Machine-learning estimates, not calculations

According to ML-estimated HSE06, the B–Pd complex (B<sub>Si</sub>–Pd<sub>Si</sub>) in Si (silicon) has a binding energy (> 0 is attractive) for (B<sub>Si</sub>–Pd<sub>Si</sub>)<sup>+1</sup> formed from B<sub>Si</sub><sup>-1</sup> + Pd<sub>Si</sub><sup>+2</sup> of 0.71 eV.